A fitted model's guesses

compound & symmetry & system & functional & result \\
\hline
rhombohedral Rh$_{2}$(SeO$_{4}$)$_{3}$ & #148 & - & ML-DFT-r2SCAN & basal-plane hole effective mass 15.0 m₀ \\
cubic LiSr$_{2}$ReO$_{6}$ & #225 & T/K = 300 & ML-DFT-r2SCAN & median heat-carrier lifetime 1.18 ps \\
ZnSO4 & Pnnm & - & ML-DFT-r2SCAN & mass density 4.05 g/cc \\
trigonal Ga$_{3}$ZrSn$_{2}$Be$_{2}$ & #156 & - & ML-DFT-r2SCAN & Debye temperature θ$_{D}$ 299 K \\